Surrogate-model predictions

{"compound": "beta-Si3N4", "space_group": "P63/m", "system": "Na on Si's site next to Sc on Si's site", "method": "ML-predicted DFT-HSE06", "remark": "shallow levels aren't counted", "(3-/2-) level relative to the valence band maximum [eV]": 2.71}
{"compound": "rhombohedral LaAlO3", "space_group": "R-3c", "system": "As on Al's site next to Zn on Al's site", "method": "ML-predicted DFT-HSE06", "remark": "shallow levels aren't counted", "(-/+) level relative to the valence band maximum [eV]": 3.55}
{"compound": "alpha-aluminum oxide", "system": "Fe interstitial defect next to Fe substituting for Al", "method": "ML-DFT-HSE06", "remark": "shallow levels aren't counted", "(-/0) level relative to the valence band maximum [eV]": 5.49}
{"compound": "zinc-blende cadmium telluride", "system": "Zr substituting for Cd next to P substituting for Cd", "method": "ML-predicted DFT-HSE06", "remark": "shallow levels aren't counted", "(+/3+) level relative to the valence band maximum [eV]": 0.74}
{"compound": "4H-silicon carbide", "system": "H interstitial defect next to W substituting for Si", "method": "ML-predicted DFT-HSE06", "binding energy for n-type limit, EF = Ec (> 0 is attractive) [eV]": 0.71}
{"compound": "zinc-blende ZnSe", "system": "migration of the As interstitial, q = +3", "method": "ML-DFT-HSE06", "migration barrier [eV]": 1.09}
{"compound": "β-gallium(III) oxide", "system": "interstitial Ga next to B substituting for Ga", "method": "ML-estimated DFT-HSE06", "binding energy for neutral defects (> 0 is attractive) [eV]": 1.97}
{"compound": "wurtzite GaN", "space_group": "P63mc", "system": "As on N's site next to Ba on Ga's site", "method": "ML-DFT-HSE06", "binding energy for (As(N)-Ba(Ga))^2+ formed from As(N)^+ + Ba(Ga)^+ (> 0 is attractive) [eV]": 0.88}
{"compound": "rutile titanium dioxide", "space_group": "P42/mnm, No. 136", "system": "Na substituting for Ti next to Ba substituting for Ti", "method": "surrogate DFT-HSE06", "remark": "shallow levels aren't counted", "(5-/3-) level relative to the valence band maximum [eV]": 1.36}
{"compound": "monoclinic hafnia", "system": "migration of the P interstitial, q = +3", "method": "ML-DFT-r2SCAN", "migration barrier [eV]": 2.51}
{"compound": "wurtzite AlN", "space_group": "P63mc", "system": "As on Al's site next to interstitial C", "method": "ML-DFT-HSE06", "binding energy for (As(Al)-C(i))^3+ formed from As(Al)^2+ + C(i)^+ (> 0 is attractive) [eV]": -0.99}
{"compound": "zinc-blende ZnTe", "system": "vacancy-assisted diffusion of substitutional Fe on Zn sites, q = 0", "method": "ML-predicted DFT-HSE06", "migration barrier [eV]": 1.42}
{"compound": "zinc-blende aluminum arsenide", "system": "migration of the Sb interstitial, q = +1", "method": "ML-predicted DFT-r2SCAN", "migration barrier [eV]": 0.99}
{"compound": "MgO", "space_group": "Fm-3m", "system": "interstitial Cr next to interstitial Ni", "method": "ML-DFT-HSE06", "remark": "shallow levels aren't counted", "(3+/4+) level relative to the valence band maximum [eV]": 1.53}
{"compound": "α-quartz germania", "system": "migration of the B interstitial, q = +3", "method": "estimated DFT-r2SCAN", "migration barrier [eV]": 0.91}
{"compound": "zinc-blende ZnS", "system": "migration of the Si interstitial, q = +4", "method": "ML-DFT-r2SCAN", "migration barrier [eV]": 2.09}
{"compound": "Si2N2O", "space_group": "Cmc21", "system": "Al on Si's site next to interstitial F", "method": "ML-predicted DFT-HSE06", "binding energy for (Al(Si)-F(i))^- formed from Al(Si)^- + F(i)^0 (> 0 is attractive) [eV]": 0.54}
{"compound": "zinc-blende GaP", "space_group": "F-43m", "system": "Lu on Ga's site next to S on P's site", "method": "surrogate DFT-HSE06", "binding energy for (Lu(Ga)-S(P))^+ formed from Lu(Ga)^0 + S(P)^+ (> 0 is attractive) [eV]": 0.22}
{"compound": "cubic scandia", "system": "Li substituting for Sc next to F substituting for O", "method": "surrogate DFT-HSE06", "binding energy for EF = Ev + Eg/2 (> 0 is attractive) [eV]": 1.03}
{"compound": "monoclinic ordered Hf0.5Zr0.5O2", "space_group": "Pc, No. 7", "system": "Se substituting for O next to Ge substituting for Zr, an ordered alloy", "method": "ML-estimated DFT-HSE06", "binding energy for (Ge(Zr)-Se(O))^2- formed from Ge(Zr)^2- + Se(O)^0 (> 0 is attractive) [eV]": 0.77}
{"compound": "wurtzite zinc oxide", "system": "Cu interstitial defect next to Ag substituting for Zn", "method": "surrogate DFT-HSE06", "remark": "shallow levels aren't counted", "(0/+) level relative to the valence band maximum [eV]": 1.39}
{"compound": "monoclinic ZrO2", "space_group": "P21/c", "system": "Cl on O's site next to In on Zr's site", "method": "ML-estimated DFT-HSE06", "remark": "shallow levels aren't counted", "(-/0) level relative to the valence band maximum [eV]": 4.94}
{"compound": "rhombohedral yttrium oxyfluoride", "system": "vacancy-assisted diffusion of substitutional Ta on Y sites, q = -1", "method": "ML-DFT-r2SCAN", "migration barrier [eV]": 3.51}
{"compound": "fluorite-type calcium fluoride", "system": "vacancy-assisted diffusion of substitutional S on F sites, q = -2", "method": "ML-predicted DFT-r2SCAN", "migration barrier [eV]": 2.9}